Machine-learning estimates, not calculations

Crystal; Space group; System; Theory; Remark; Result
HfO2; Pca21; nearest-neighbour pair of the W_Hf substitutional defect and Ti occupying one Hf site; ML-HSE06; -; pair binding energy at total charge -8 -1.3 eV
θ-Al2O3; -; La on Al's site next to Sr on Al's site; estimated HSE06; -; binding energy (positive if they attract) (Fermi level at the valence band's top) -0.12 eV
3C-silicon carbide; F-43m; complex of Cl replacing C and vanadium replacing Si; ML-HSE06; shallow levels aren't counted; charge-state transition level (+1/+2) referenced to the VBM 1.95 eV